Surrogate-model predictions

[ML-DFT (r2SCAN)] ZnSe (F-43m, #216), zinc-vacancy-assisted migration of zinc-site niobium, zinc-blende, 2- charge state: migration barrier = 1.71 eV
[surrogate DFT (r2SCAN)] Al2O3 (R-3c, #167), Mn_i diffusion, corundum, neutral charge state: migration barrier = 2.38 eV
[ML-DFT (r2SCAN)] ZrO2 (P42/nmc, #137), zirconium-vacancy-assisted migration of zirconium-site silicon, tetragonal, 4- charge state: migration barrier = 2.72 eV
[ML-DFT (r2SCAN)] InGaZnO4 (P2/m, #10), Ca_i diffusion, ordered crystalline, 2+ charge state: migration barrier = 1.1 eV
[ML-predicted DFT (r2SCAN)] ZnO (P63mc, #186), As_i diffusion, wurtzite, 1+ charge state: migration barrier = 1.02 eV
[ML-hybrid DFT (HSE06)] SiC (P63mc, #186), carbon-vacancy-assisted migration of carbon-site rhenium, 4H, 1- charge state: migration barrier = 4.35 eV
[ML-DFT (r2SCAN)] GeO2 (P3121), B migration by the interstitial mechanism, α-quartz, charge +3: migration barrier = 0.87 eV
[estimated hybrid DFT (HSE06)] LiTaO3 (R3c, #161), Fe_i diffusion, rhombohedral, 2+ charge state: migration barrier = 1.77 eV
[estimated DFT (r2SCAN)] TaC (Fm-3m), Pt migration by the vacancy mechanism, rock-salt, on C's site, paired with a vacancy of C: migration barrier = 4.18 eV
[ML-predicted DFT (r2SCAN)] La2O3 (P-3m1, #164), Cl_i diffusion, hexagonal, 1+ charge state: migration barrier = 1.21 eV
[ML-hybrid DFT (HSE06)] GaAs (F-43m), C migration by the vacancy mechanism, zinc-blende, on As's site, paired with a vacancy of As, charge +2: migration barrier = 2.35 eV
[ML-estimated hybrid DFT (HSE06)] AlN (P63mc, #186), nitrogen-vacancy-assisted migration of nitrogen-site oxygen, wurtzite, 4+ charge state: migration barrier = 2.42 eV
[ML-predicted hybrid DFT (HSE06)] BeO (P63mc, #186), As_i diffusion, wurtzite, 1- charge state: migration barrier = 1.36 eV
[ML-estimated DFT (r2SCAN)] Y2O3 (Ia-3), P migration by the vacancy mechanism, bixbyite, on O's site, paired with a vacancy of O, charge +1: migration barrier = 1.78 eV
[estimated DFT (r2SCAN)] GaN (P63mc, #186), P_i diffusion, wurtzite, 1+ charge state: migration barrier = 1.24 eV
[surrogate DFT (r2SCAN)] YOF (R-3m), W migration by the interstitial mechanism, rhombohedral, charge +6: migration barrier = 2.72 eV
[surrogate DFT (r2SCAN)] C (Fd-3m), Hf migration by the interstitial mechanism, diamond-cubic, charge +4: migration barrier = 2.96 eV
[ML-estimated hybrid DFT (HSE06)] TiO2 (I41/amd, #141), Mn_i diffusion, anatase, 4+ charge state: migration barrier = 1.26 eV
[ML-DFT (r2SCAN)] SnO2 (P42/mnm, #136), Cu_i diffusion, rutile, 3+ charge state: migration barrier = 0.43 eV
[ML-predicted hybrid DFT (HSE06)] InP (F-43m), S migration by the interstitial mechanism, zinc-blende, charge +2: migration barrier = 1.31 eV
[ML-predicted DFT (r2SCAN)] Nb (Im-3m, #229), niobium-vacancy-assisted migration of niobium-site hydrogen, bcc: migration barrier = 0.77 eV
[ML-predicted hybrid DFT (HSE06)] SnO (P4/nmm, #129), Hf_i diffusion, tetragonal, 2+ charge state: migration barrier = 1.31 eV
[ML-predicted hybrid DFT (HSE06)] CdTe (F-43m, #216), cadmium-vacancy-assisted migration of cadmium-site calcium, zinc-blende, 2- charge state: migration barrier = 1.27 eV
[estimated hybrid DFT (HSE06)] ZrSiO4 (I41/amd, #141), Ta_i diffusion, zircon-type, 3+ charge state: migration barrier = 0.64 eV